Properties predicted by machine learning for real and hypothetical materials

Formula  Symmetry  Method  Rigidity modulus [GPa]
hexagonal TiHS  P-6m2, No. 187  ML-DFT (PBEsol)  90
monoclinic PaInO3  P21/c, No. 14  ML-r2SCAN meta-GGA  27
orthorhombic Ca4ZnS2  Pmm2, No. 25  ML-r2SCAN meta-GGA  22
YPd2Zn5  Immm  ML-r2SCAN meta-GGA  23